A fitted model's guesses for real and hypothetical materials (not calculations).

ML-HSE gives N_O in double perovskite Ba2TmNbO6 (remark: further charges may be stable; 4f levels left out) a (+/0) level relative to the valence band maximum of 1.6 eV. ML-HSE06+SOC gives GaAs0.3125Sb0.6875/In0.25Ga0.75P on InP(001) (remark: this method failed a lab check) a valence band offset of GaAs0.3125Sb0.6875 with respect to In0.25Ga0.75P of 0.7 eV.